Surrogate-model predictions

RbAu(100) [Pm-3m] on an InGaN2(010) [Pmc21] [wurtzite (10-10)] substrate; ML-predicted r2SCAN+rVV10; work of separation: 1 J/m2
P-421c Pd4S(001) on Im-3m Nb(110); ML-predicted r2SCAN+rVV10; work of separation: 4.4 J/m2
NbSi2(10-10) [P6222] on an ErMg(111) [Pm-3m] substrate; ML-predicted r2SCAN+rVV10; work of separation: 3.2 J/m2
ZrMo2(110) [Fd-3m] on a Sr2GeSe4(010) [Ama2] substrate; ML-predicted r2SCAN+rVV10 (remark: this method failed a lab check: work of separation); work of separation: 2 J/m2
P6/mmm LaGa2(0001) on Fm-3m ScB12(100); ML-predicted r2SCAN+rVV10; work of separation: 3 J/m2
W(110) [Im-3m] on a KNdS2(10-14) [R-3m] substrate; ML-predicted r2SCAN+rVV10 (remark: this method failed a lab check: work of separation); work of separation: 1.3 J/m2
FeS2(100) [Pa-3] on a SrSb2O6(10-12) [P-31m] substrate; ML-predicted r2SCAN+rVV10; work of separation: 1 J/m2
TiB(101) [Pnma] on a LaSe(100) [Fm-3m] substrate; ML-predicted r2SCAN+rVV10; work of separation: 1.9 J/m2